Machine-learning estimates, not calculations

Task: estimate the ML-estimated r²SCAN+rVV10 result for a Ti2N (110)/InS (101) junction (remark: this method failed a lab check: work of separation).
Answer: work of separation 3.33 J/m²

Q: What does ML-estimated r²SCAN+rVV10 give for a DyH2 (111)/Ga2S3 (010) junction (remark: this method failed a lab check: work of separation)?
A: The work of separation is 1.11 J/m².

Q: What does ML-estimated r²SCAN+rVV10 give for Im-3m V(110) on Fm-3m Al(110)?
A: The work of separation is 3.54 J/m².

Q: What does ML-estimated r²SCAN+rVV10 give for an Al (111)/Ni3P (101) junction?
A: The work of separation is 3.29 J/m².

Q: What does ML-estimated r²SCAN+rVV10 give for a Zr5Te6 (10-11)/SrBi2O4 (100) junction (remark: this method failed a lab check: work of separation)?
A: The work of separation is 0.42 J/m².

Task: estimate the ML-estimated r²SCAN+rVV10 result for a V3B4 (110)/KBr (100) junction (remark: this method failed a lab check: work of separation).
Answer: work of separation 0.43 J/m²

Task: estimate the ML-estimated r²SCAN+rVV10 result for a WC (11-20)/Ag (110) junction.
Answer: work of separation 2.4 J/m²

Q: What does ML-estimated r²SCAN+rVV10 give for a Pt3Ge2 (100)/PbF2 (111) junction (remark: this method failed a lab check: work of separation)?
A: The work of separation is 0.72 J/m².

Q: What does ML-estimated r²SCAN+rVV10 give for an Er (10-11)/RbO (011) junction (remark: this method failed a lab check: work of separation)?
A: The work of separation is 0.59 J/m².

Q: What does ML-estimated r²SCAN+rVV10 give for a CaAg (001)/VP (10-10) junction?
A: The work of separation is 1.8 J/m².

Task: estimate the ML-estimated r²SCAN+rVV10 result for a Mo3Ge (100)/Rb2PtCl6 (100) junction (remark: this method failed a lab check: work of separation).
Answer: work of separation 0.74 J/m²

Q: What does ML-estimated r²SCAN+rVV10 give for Ce (001)/B-ended Mo2B (001) (CuAl2 type) (remark: this method has passed no lab check, and failed one on pairs that react)?
A: The work of separation is 3.64 J/m².

Q: What does ML-estimated r²SCAN+rVV10 give for NiAl (110)/MoB2 (01−12) (rhombohedral MoB2 type) (remark: this method has passed no lab check, and failed one on pairs that react)?
A: The work of separation is 3.01 J/m².

Q: What does ML-estimated r²SCAN+rVV10 give for a TiAl (101)/Mo5Ge3 (110) junction?
A: The work of separation is 3.75 J/m².

Q: What does ML-estimated r²SCAN+rVV10 give for a TaNi2 (001)/Na (110) junction?
A: The work of separation is 1.73 J/m².

Task: estimate the ML-estimated r²SCAN+rVV10 result for P63/mmc Ru(10-11) on Fm-3m TaC(100).
Answer: work of separation 3.67 J/m²